Estimates for ideal, clean interfaces

formula & method & remark & result \\
\hline
orthorhombic GeAsSe(001) deposited on orthorhombic Ca3VN3(100) & estimated r2SCAN+rVV10 & - & separation work 0.59 J/m2 \\
tetragonal CuInS2(110) deposited on half-Heusler ThNiSn(110) & estimated r2SCAN+rVV10 & - & separation work 1.75 J/m2 \\
orthorhombic BaMgF4(010) deposited on palmierite-type Ba3V2O8(01-12) & estimated r2SCAN+rVV10 & - & separation work 0.93 J/m2 \\
tetragonal WB(001) deposited on face-centered cubic Au(111) & estimated r2SCAN+rVV10 & - & separation work 2.46 J/m2 \\
P42/nmc Nb4O5(100) on Pm-3m Ca3SnO(110) & estimated r2SCAN+rVV10 & this method failed a lab check: work of separation & separation work 2.27 J/m2 \\
tetragonal Y2BiO2(101) deposited on monoclinic TaSe3(001) & estimated r2SCAN+rVV10 & - & separation work 0.97 J/m2 \\
hexagonal Ti2AlC(0001) deposited on orthorhombic RuP2(001) & estimated r2SCAN+rVV10 & this method failed a lab check: work of separation & separation work 4.96 J/m2 \\
orthorhombic Rh2S3(001) deposited on tetragonal GeO2(110) & estimated r2SCAN+rVV10 & - & separation work 0.92 J/m2 \\
Fd-3m LuRh2(110) on P42/n Hf3Ge(100) & estimated r2SCAN+rVV10 & - & separation work 4.59 J/m2 \\
tetragonal Sn(100) deposited on cubic ThO2(110) & estimated r2SCAN+rVV10 & this method failed a lab check: work of separation & separation work 0.59 J/m2 \\
orthorhombic PdGe(101) deposited on cubic C(110) & estimated r2SCAN+rVV10 & this method failed a lab check: work of separation & separation work 3.34 J/m2 \\
Be(0001)/AlF3(10−10) (rhombohedral trifluoride structure) interface & estimated r2SCAN+rVV10 & this method failed a lab check: a work of adhesion's change between two substrates & ideal work of separation (W_sep) 0.47 J/m2 \\
Fm-3m Rh(100) on R-3m RbErO2(0001) & estimated r2SCAN+rVV10 & this method failed a lab check: work of separation & separation work 0.5 J/m2 \\
B1 ErAs(100) deposited on chalcopyrite-type CuPN2(110) & estimated r2SCAN+rVV10 & this method failed a lab check: work of separation & separation work 1.31 J/m2 \\
P4/mmm FePt(001) on C2/m Nb2Se(100) & estimated r2SCAN+rVV10 & - & separation work 3.42 J/m2 \\
Tl(0001)/Li3PO4(010) (lithiophosphate structure) interface & estimated r2SCAN+rVV10 & this method failed a lab check: a work of adhesion's change between two substrates & ideal work of separation (W_sep) 0.36 J/m2 \\